{"formula": "amorphous zirconium boron strontium oxide (Zr₀.₅₉B₀.₂₅Sr₀.₁₆O₁.₇₁₅)", "xc": "ML-r2SCAN with HSE06's shift", "remark": "a learned potential made the glass; this method failed a lab check", "estimated Tauc band gap [eV]": 5.3}